compound & space group & method & remark & result \\
\hline
tetragonal Ce2NBr3 & P-4, No. 81 & ML-r2SCAN+rVV10 & - & effective mass (holes) 36 m0 \\
a-Sn0.78Si0.22O0.8N0.8 & - & ML-r2SCAN+rVV10 & a learned potential made the glass & mass per unit volume 5.77 g/cm3 \\